These calculated values have been blurred a little, so none is exact

approximate HSE06 predicts that a pair made of a barium-on-hafnium substitution and a titanium-on-hafnium substitution in monoclinic hafnium dioxide has a binding energy of the complex for (Ba_Hf–Ti_Hf)[-2] formed from Ba_Hf[-2] + Ti_Hf[0] (isolated defects minus complex) of 0.37 eV.